# Values estimated by a neural network for possibly hypothetical materials (not simulated directly)

[ML-r2SCAN with HSE06 band edges] CuZn2AlS4 in I-42m, Cr on Zn's site, in the growth that favours it most (remark: further charges may be stable): formation energy E_f of the defect with charge +1 for a Fermi level at the top of the valence band = 0.01 eV
[ML-r2SCAN with HSE06 band edges] tetragonal K2UF8 in #139, fluorine vacancy, in the growth environment that most promotes this defect (remark: further charges may be stable): formation energy E_f of the defect with charge +1 for a Fermi level at the top of the valence band = -2.64 eV
[ML-r2SCAN+rVV10 with HSE06 band edges] HfS3 in P21/m, P on S's site, in the growth that favours it most (remark: further charges may be stable): formation energy E_f of the defect with charge +1 for a Fermi level at the top of the valence band = 1.06 eV
[ML-r2SCAN with HSE06 band edges] orthorhombic Ag2CdSiS4 in #31, cadmium-on-silver antisite, in the growth environment that most promotes this defect (remark: further charges may be stable): formation energy E_f of the defect with charge +1 for a Fermi level at the top of the valence band = -0.68 eV
[ML-r2SCAN with HSE06 band edges] monoclinic Al2Se3 in #9, aluminum-site silicon, in the growth environment that most promotes this defect (remark: further charges may be stable): formation energy E_f of the defect with charge +1 for a Fermi level at the top of the valence band = -0.42 eV
[ML-r2SCAN with HSE06 band edges] beta-BeO, hydrogen interstitial defect, in the growth environment that most promotes this defect (remark: further charges may be stable): formation energy E_f of the defect with charge +1 for a Fermi level at the top of the valence band = -1.41 eV
[ML-r2SCAN+rVV10 with HSE06 band edges] rhombohedral Cd5SePo4 in #160, cadmium-site indium, in the growth environment that most promotes this defect (remark: further charges may be stable): formation energy E_f of the defect with charge +1 for a Fermi level at the top of the valence band = -0.30 eV
[ML-r2SCAN with HSE06 band edges] Tb2S3 in Pnma, As on S's site, in the growth that favours it most (remark: further charges may be stable): formation energy E_f of the defect with charge +1 for a Fermi level at the top of the valence band = 0.08 eV